Values estimated by a neural network (not simulated directly):

Compound, Symmetry, Functional, Result
intermetallic Tb4PdGa12, "Im-3m, #229", ML-r2SCAN, cohesive energy 3.87 eV/atom
Li2ZrTe2S, "C2/m, #12", ML-r²SCAN shifted to the HSE06 gap, direct absorption at 589 nm 18.4 per μm
Na12S2OF6, "Cmmm, #65", ML-r2SCAN, predicted least direct gap slope with log volume -3.47 eV
niobium tungsten germanide NbW4Ge10, "I4/mmm, #139", ML-r2SCAN, rms Fermi velocity 4.65 ×10⁵ m/s